Predictions of a model fitted to DFT for possibly hypothetical materials (not calculations):

Compound  Symmetry  Case  Theory  Remark  Result
(BrOF₂)(AsF₆)  Pna2₁  (210) facet  ML-r²SCAN+rVV10  -  surface energy 0.15 J/m²
Na₄Ag₂AsP  Amm2  (111) facet  ML-DFT-r2SCAN  -  ionization potential 3.18 eV
C14H28N12O10  P-1  Pt on N's site  ML-r²SCAN with HSE06 band edges  further charges may be stable  transition level above valence band (+1/0) 1.46 eV
Cs₂TlMnCl₈ (cesium thallium manganese chloride)  P1̄  -  ML-r²SCAN+U  -  hole mass 5.8 m_e